Estimated by a model fitted to DFT

wurtzite GaN (P63mc), C on Ga's site next to interstitial Cl | ML-HSE06 | binding energy (attraction positive) for C_Ga(+1) + Cl_i(-1) → C_Ga–Cl_i(0) 2.4 eV
2H-WSe2, As on the Se site next to Nb substituting for W | estimated HSE06 (remark: shallow levels aren't counted) | energy of the 0/-1 transition above the valence band top 0.32 eV
cubic BAs (F-43m), Ca on B's site next to Na on B's site | surrogate HSE06 | binding energy for Ca_B(+1) + Na_B(0) → Ca_B–Na_B(+1) 1.21 eV
sphalerite-type CdTe, As on the Cd sublattice directly beside an extra Fe atom between lattice sites | ML-estimated HSE06 | binding energy (attraction positive) for As_Cd(+1) + Fe_i(0) → As_Cd–Fe_i(+1) 0.5 eV
rutile SnO2, nearest-neighbour configuration of substitutional Ge on the Sn site and the F interstitial | ML-estimated HSE06 (remark: shallow levels aren't counted) | 0/-1 thermodynamic level (from VBM) 1.24 eV
tetragonal GeO2, complex of the W-on-Ge substitution and interstitial H at nearest-neighbour separation | estimated HSE06 | neutral complex dissociation energy 0.37 eV
c-BN, complex of Cl on the N site and Se in place of one N atom | surrogate HSE06 | defect-pair binding energy for Cl_N(0) + Se_N(+1) → Cl_N–Se_N(+1) 0.49 eV
4H-SiC, Si substituting for C and a vacancy on the C sublattice on neighbouring sites | estimated HSE06 (remark: shallow levels aren't counted) | +2/+1 ionization level above the VBM 1.49 eV
ZnTe, Ge interstitial carrying total charge -2, zinc-blende | surrogate r2SCAN | migration energy 0.77 eV
wurtzite AlN, zirconium in place of one aluminum atom paired with an iron atom at an interstitial site | ML-estimated HSE06 (remark: shallow levels aren't counted) | thermodynamic charge transition level (+1/0) from the valence band 4.32 eV
monoclinic HfO2 (P21/c), extra Co atom between lattice sites next to an extra O atom between lattice sites | ML-HSE06 (remark: shallow levels aren't counted) | -1/-2 level relative to the VBM 4.57 eV
diamond cubic Si (Fd-3m), interstitial H next to interstitial vanadium (V, which isn't a vacancy) | ML-estimated HSE (remark: shallow levels aren't counted) | (+/0) level's depth below the conduction band minimum 0.49 eV